Estimates for ideal, clean interfaces

* trirutile MgSb2O6(100)/β-BeO2H2(001): ML-estimated r2SCAN+rVV10 work of separation 1.57 J/m^2
* hexagonal V2AlC(0001)/trigonal SrGeTeO6(11-20): ML-estimated r2SCAN+rVV10 (remark: this method failed a lab check: work of separation) work of separation 4.73 J/m^2
* hexagonal Cd(10-10)/cubic GaAs(110): ML-estimated r2SCAN+rVV10 (remark: this method failed a lab check: work of separation) work of separation 0.9 J/m^2
* pyrochlore Bi2Ir2O7(100)/C15 MgCu2(110): ML-estimated r2SCAN+rVV10 work of separation 2.94 J/m^2
* half-Heusler TaRuSb(100)/cubic GeTe(110): ML-estimated r2SCAN+rVV10 work of separation 1.82 J/m^2
* cubic RuAl(110)/B2 TbMg(110): ML-estimated r2SCAN+rVV10 work of separation 3.1 J/m^2
* B2 HoMg(100)/bcc Cr(100): ML-estimated r2SCAN+rVV10 work of separation 2.51 J/m^2
* P4/mmm PdHg(111) on Fm-3m Ir2P(100): ML-estimated r2SCAN+rVV10 work of separation 3.1 J/m^2
* I41/amd Zr9S2(101) on R-3m LiPb(11-20): ML-estimated r2SCAN+rVV10 work of separation 2.13 J/m^2
* C15 NdMg2(111)/B2 HoRh(111): ML-estimated r2SCAN+rVV10 work of separation 2.84 J/m^2
* α-Ge3N4(10-10)/tetragonal InGaAs2(112) [zincblende (110)]: ML-estimated r2SCAN+rVV10 work of separation 1.62 J/m^2
* Pm-3m HfRu(110) on F-43m ZnS(110): ML-estimated r2SCAN+rVV10 (remark: this method failed a lab check: work of separation) work of separation 2.27 J/m^2
* tetragonal TaP(001)/orthorhombic PtO2(010): ML-estimated r2SCAN+rVV10 (remark: this method failed a lab check: work of separation) work of separation 5.64 J/m^2
* cubic MgAg(110)/B2 TiTc(111): ML-estimated r2SCAN+rVV10 work of separation 2.7 J/m^2
* Pm-3m HoRh(111) on P-4m2 AlInAs2(001) [zincblende (100)]: ML-estimated r2SCAN+rVV10 (remark: this method failed a lab check: work of separation) work of separation 2.5 J/m^2
* P6/mmm CoSn(0001) on P63/mmc InSe(0001): ML-estimated r2SCAN+rVV10 (remark: this method failed a lab check: work of separation) work of separation 1.02 J/m^2
* monoclinic TaSb2(20-1)/rhombohedral ZnPtF6(01-12): ML-estimated r2SCAN+rVV10 (remark: this method failed a lab check: work of separation) work of separation 0.69 J/m^2
* B2 HoMg(100)/tetragonal Cr5B3(001): ML-estimated r2SCAN+rVV10 work of separation 4.33 J/m^2
* fcc Cu(110)/cubic BeSe(111)A: ML-estimated r2SCAN+rVV10 (remark: this method failed a lab check: work of separation) work of separation 1.36 J/m^2
* interface between Cu(001) and Ti-terminated Ti5Si3(10−11): ML-estimated r2SCAN+rVV10 (remark: this method has passed no lab check, and failed one on pairs that react) work of separation 3.3 J/m^2
* Pm-3m YbPd(110) on Pm-3m LaZn(110): ML-estimated r2SCAN+rVV10 work of separation 2.06 J/m^2
* orthorhombic Cu2SnTe3(010)/orthorhombic SrZnO2(001): ML-estimated r2SCAN+rVV10 (remark: this method failed a lab check: work of separation) work of separation 0.99 J/m^2
* interface between Hf(0001) and SrO(001): ML-estimated r2SCAN+rVV10 (remark: this method failed a lab check: a work of adhesion's change between two substrates) work of separation 1.28 J/m^2
* hexagonal Pm(0001)/cubic ScPdSb(100): ML-estimated r2SCAN+rVV10 (remark: this method failed a lab check: work of separation) work of separation 2.14 J/m^2
* tetragonal TaP(001)/cubic Laves phase ScNi2(111): ML-estimated r2SCAN+rVV10 work of separation 4.81 J/m^2
* hexagonal NbAu2(10-11)/CsCl-type NdHg(100): ML-estimated r2SCAN+rVV10 work of separation 3 J/m^2
* orthorhombic BaAg2(121)/cubic CsH(110): ML-estimated r2SCAN+rVV10 (remark: this method failed a lab check: work of separation) work of separation 0.64 J/m^2
* C40 NbGe2(10-10)/δ-Ni2Si(100): ML-estimated r2SCAN+rVV10 work of separation 3.49 J/m^2
* α-W(110)/hcp Er(10-11): ML-estimated r2SCAN+rVV10 work of separation 3.63 J/m^2
* fcc Cu(100)/monoclinic TaAs2(20-1): ML-estimated r2SCAN+rVV10 work of separation 2.45 J/m^2
* C15 YRh2(110)/bcc Li(110): ML-estimated r2SCAN+rVV10 work of separation 2.36 J/m^2
* P21/c MoO2(010) on P-3m1 Sc2C(0001): ML-estimated r2SCAN+rVV10 work of separation 3.93 J/m^2